Output of a DFT surrogate for known or invented materials (not calculations)

[ML-r2SCAN meta-GGA] Sc8TiSb2 (Immm): ρ × λ (best axis) = 23 ×10⁻¹⁶ Ω m²
[ML-r2SCAN meta-GGA] LaScAl3Si2 (Cm): ρ × λ (best axis) = 18 ×10⁻¹⁶ Ω m²